However they are worded, all statements below give machine-learned estimates of the named method's results, not calculations or measurements. Some random noise has been added.

ML-predicted hybrid DFT (HSE06) complex binding energy (neutral defects, energy released on pairing) for the yttrium-sulfur pair (Y(Si)–S(Si)) in zinc-blende SiGe (alloy in an ordered configuration): 1.51 eV.
With exchange and correlation described by ML-predicted hybrid DFT (HSE06), the binding energy of the complex (neutral defects, energy cost of separating the pair) for the W–Au complex (W_i–Au_Si) in zincblende Si0.5Ge0.5 (F-43m, no. 216, ordered alloy structure) is 0.9 eV.
The value we adopt for the ML-predicted hybrid DFT (HSE06) binding energy (positive = bound) for neutral defects of a Sn–Fe defect pair (Sn_Ge–Fe_Si) in zinc-blende SiGe (F-43m, alloy in an ordered configuration) is 0.1 eV.
In the ML-predicted hybrid DFT (HSE06) description of one Cl atom in an interstitial position bound to the vacancy-centred Se3V cluster in diamond-cubic Ge (Fd-3m), the interstitial detachment energy (cost of moving the added interstitial far from the cluster, all species neutral) is about 3.0 eV.
Within the ML-predicted hybrid DFT (HSE06) approximation, the interstitial-to-cluster binding energy for the defect in germanium made by adding a single Mo interstitial to a single Ga2V defect (remark: all defects neutral) takes the value 2.43 eV.
Modelling the selenium-carbon pair (Se_Si–C_Si) in zinc-blende Si0.5Ge0.5 (No. 216, ordered arrangement of the alloy atoms) with ML-predicted hybrid DFT (HSE06), one finds that the binding energy (positive if they attract) (between neutral defects) is about 1.0 eV.
According to ML-predicted hybrid DFT (HSE06), the binding energy (positive if they attract) (between neutral defects) for Bi on Si's site next to Pd on Si's site in zinc-blende SiGe (F-43m, an ordered alloy) equals about 1.57 eV.
Estimated binding energy of the complex (neutral pair from neutral constituents, > 0 is attractive) for the (C_i + P_Si) complex in zinc-blende Si0.5Ge0.5 (F-43m, ordered alloy) (ML-predicted hybrid DFT (HSE06)): 1.3 eV.
Estimated pair binding energy (neutral defects, positive = bound) for a vacancy of Ge next to Nb on Si's site in zinc-blende SiGe (F-43m, an ordered alloy) (ML-predicted hybrid DFT (HSE06)): 2.7 eV.
The ML-predicted hybrid DFT (HSE06) prediction for the cumulative binding energy of a complex of one vacancy and three B on adjoining lattice sites in elemental silicon-I (remark: all defects neutral) is about 1.6 eV.
